Output of a DFT surrogate for real and hypothetical materials

ordered ScSb0.125As0.875 [F-43m, cubic], As_Sb + Sb_As antisite pair, charge: 0 by ML-r²SCAN -> E_f (close antisite pair) -0.3 eV
LiUVO6 [P21/c], O and U on each other's sites, charge: 0 by ML-r²SCAN -> E_f (close antisite pair) 8.2 eV
ScSb [Fm-3m], Sb and Sc on each other's sites, charge: 0 by ML-r2SCAN+rVV10 -> E_f (close antisite pair) 6.9 eV
YPtGe [Pmmn], Ge and Pt on each other's sites, charge: 0 by ML-r²SCAN -> E_f (close antisite pair) 1.6 eV
Y3Ni2Ga9 [Immm, orthorhombic], Y_Ni + Ni_Y antisite pair, charge: 0 by ML-r²SCAN -> E_f (close antisite pair) 2.6 eV
CsAg3S2 [P-3m1, trigonal], Cs_Ag + Ag_Cs antisite pair, charge: 0 by ML-r²SCAN -> E_f (close antisite pair) 2.0 eV
Ba2AuZn5 [Pmmm, orthorhombic], Au_Ba + Ba_Au antisite pair, charge: 0 by ML-r²SCAN -> E_f (close antisite pair) 2.3 eV
Hf4Mn3Cu [Pmmm, orthorhombic], Mn_Cu + Cu_Mn antisite pair, charge: 0 by ML-r²SCAN -> E_f (close antisite pair) 0.0 eV
Sn2SiS4 [P21/c, monoclinic], Sn_Si + Si_Sn antisite pair, charge: 0 by ML-r2SCAN+rVV10 -> E_f (close antisite pair) 1.9 eV
TmSc3O6 [Pcca, orthorhombic], Tm_O + O_Tm antisite pair, charge: 0 by ML-r²SCAN -> E_f (close antisite pair) 9.8 eV
BaNi2Be9 [P6/mmm, hexagonal], Be_Ni + Ni_Be antisite pair, charge: 0 by ML-r²SCAN -> E_f (close antisite pair) 0.8 eV
Al8P7N [F-43m, cubic], P_Al + Al_P antisite pair, charge: 0 by ML-r²SCAN -> E_f (close antisite pair) 3.1 eV
Y5In2 [Ibam, orthorhombic], In_Y + Y_In antisite pair, charge: 0 by ML-r²SCAN -> E_f (close antisite pair) 1.7 eV
CuAl2SbO6 [I41/amd, tetragonal], Al_Cu + Cu_Al antisite pair, charge: 0 by ML-r²SCAN -> E_f (close antisite pair) 2.0 eV
KNaFeO3 [C2/c, monoclinic], K_Na + Na_K antisite pair, charge: 0 by ML-r2SCAN+U -> E_f (close antisite pair) 1.1 eV
Ti7LuN8 [Fm-3m, cubic], Lu_Ti + Ti_Lu antisite pair, charge: 0 by ML-r²SCAN -> E_f (close antisite pair) 0.1 eV
KMg4Sb3 [P4/mmm, tetragonal], K_Mg + Mg_K antisite pair, charge: 0 by ML-r2SCAN+rVV10 -> E_f (close antisite pair) 1.9 eV
K2Rb2TlBiO9 [R3, rhombohedral], Bi_Rb + Rb_Bi antisite pair, charge: 0 by ML-r²SCAN -> E_f (close antisite pair) 2.7 eV
La2AgZn5 [Cmcm, orthorhombic], Ag_Zn + Zn_Ag antisite pair, charge: 0 by ML-r²SCAN -> E_f (close antisite pair) -0.1 eV
Ag2MgTlF7 [Imma, orthorhombic], Tl_Mg + Mg_Tl antisite pair, charge: 0 by ML-r²SCAN -> E_f (close antisite pair) 0.7 eV
Li3BaP2 [C2/m, monoclinic], Ba_Li + Li_Ba antisite pair, charge: 0 by ML-r²SCAN -> E_f (close antisite pair) 2.3 eV
ZrGeTe [P4/nmm, tetragonal], Ge_Te + Te_Ge antisite pair, charge: 0 by ML-r²SCAN -> E_f (close antisite pair) 2.6 eV
Mg5MnPd6 [Cmmm, orthorhombic], Mg_Mn + Mn_Mg antisite pair, charge: 0 by ML-r²SCAN -> E_f (close antisite pair) 0.0 eV
Au3Ag [Cmce, orthorhombic], Au_Ag + Ag_Au antisite pair, charge: 0 by ML-r²SCAN -> E_f (close antisite pair) 0.2 eV